Os15Ir (Pm-3m, no. 221) was studied in ML-r2SCAN meta-GGA, where its average linear thermal expansion coefficient at 300 K equals 5.4 ppm/°C.
the K2Ni2Ti2O7(10-11) surface (P-31m, no. 162) was studied in ML-r2SCAN+U, where its IP equals 4.36 eV.
Within ML-RPBE, the ZrTiC2(01-12) surface (R-3m, no. 166) is found to have a RPBE-calculated nitrogen adsorption energy ΔE_N* of -0.40 eV.
An antimony dopant on a tellurium site in α-gallium germanium telluride (optimal growth conditions for forming the defect) was studied in ML-r2SCAN+rVV10 with HSE06 band edges (remark: further charges may be stable), where its defect formation energy at mid-gap equals 0.19 eV.
Bi2Mn3O9 (I23, no. 197) was studied in ML-r2SCAN+U, where its formation energy per atom equals -1.67 eV/atom.
a tetragonal tin(100)/pyroxene-type BiGaO3(001) stack was studied in ML-r2SCAN+rVV10 (remark: this method failed a lab check), where its work of separation equals 0.64 J m⁻².
Within ML-r2SCAN+rVV10, GeS2O6F2 (P-3, no. 147) is found to have a formation energy per atom of -1.53 eV/atom.
Within ML-r2SCAN+rVV10, Sr8Ga3Ge9Pd3Au (Fmmm) is found to have a formation energy per atom of -0.72 eV/atom.